Surrogate-model predictions

crystal & method & remark & work of interfacial separation [J/m²] \\
\hline
orthorhombic Ru$_4$Si$_3$(001) on orthorhombic magnesium germanium nitride (010) & ML-predicted r2SCAN+rVV10 & this method failed a lab check: work of separation & 2.34 \\
orthorhombic calcium zirconate (100) on tetragonal barium titanate (110) & ML-predicted r2SCAN+rVV10 & - & 2.74 \\
Fd-3m SrPd2(100) on I4/mmm SrGa4(101) & ML-predicted r2SCAN+rVV10 & - & 2.44 \\
orthorhombic yttrium orthoaluminate (100) on cubic beryllium selenide (110) & ML-predicted r2SCAN+rVV10 & - & 1.89 \\
cubic strontium oxide (100) on orthorhombic magnesium silicon nitride (010) & ML-predicted r2SCAN+rVV10 & - & 2.08 \\
rhombohedral aluminum fluoride (10$\bar{1}$4) on hexagonal silicon nitride (10$\bar{1}$0) & ML-predicted r2SCAN+rVV10 & - & 0.95 \\
cubic YbPd(111) on orthorhombic LaRh(010) & ML-predicted r2SCAN+rVV10 & - & 2.18 \\
hexagonal Pd$_2$Ge(10$\bar{1}$0) on rhombohedral nickel subsulfide (01$\bar{1}$2) & ML-predicted r2SCAN+rVV10 & - & 2.68 \\
cubic scandium monoselenide (100) on tetragonal zirconia(100) & ML-predicted r2SCAN+rVV10 & this method failed a lab check: work of separation & 0.98 \\
tetragonal molybdenum dioxide (101) on tetragonal zinc fluoride (101) & ML-predicted r2SCAN+rVV10 & this method failed a lab check: work of separation & 2.46 \\
cubic SrTl(100) on rhombohedral copper aluminum oxide (01$\bar{1}$2) & ML-predicted r2SCAN+rVV10 & this method failed a lab check: work of separation & 1.1 \\
cubic HoRh(110) on tetragonal Mo$_3$B$_2$(100) & ML-predicted r2SCAN+rVV10 & - & 3.66 \\